Formula & Space group & System & Functional & Remark & Result \\
\hline
Ba2MgP2 (barium magnesium phosphide) & Cmc2_1 & - & ML-r2SCAN and r2SCAN+rVV10 & - & static dielectric constant κ 15.5 \\
K2Zn8Te7S2 & Cm & - & ML-r2SCAN+rVV10 & - & electron band mass 0.199 m0 \\
LaTi3N5 (lanthanum titanium nitride) & Cmcm & - & ML-r2SCAN+rVV10 & - & formation enthalpy -1.81 eV atom⁻¹ \\
MnSi8 (manganese silicide) & I4/mmm & Si–Mn exchange defect, charge: 0 & ML-r²SCAN & - & ΔE for site exchange of a nearby atom pair 2.13 eV \\
CaMgZnIn intermetallic & F-43m & - & ML-r²SCAN & - & unscreened plasma frequency 6.35 eV \\
boron arsenide (111)B on strontium yttrium oxide (100), lattice match 2 & - & - & ML-r2SCAN+rVV10 with HSE06 band edges & - & VBM of BAs relative to SrY2O4 3.13 eV \\
InGaP (25% In)/AlGaAs (81.25% Al) (substrate: GaAs(001)) & - & - & ML-HSE06 + SOC & this method failed a lab check & VBM of In0.25Ga0.75P relative to Al0.8125Ga0.1875As 0.07 eV \\
MgCdBe2Te4 (magnesium cadmium beryllium telluride) & I-4 & (100) slab, from the bulk band edges & ML-r2SCAN+rVV10 & - & E_vac − E_VBM 5.84 eV \\